formula, space group, functional, mean linear thermal expansion at 300 K by r2SCAN [10⁻⁶/K]
V₃Cr₃Ti₂, "Ia3̄d, cubic", "ML-r2SCAN, quasi-harmonic to first order", 10.0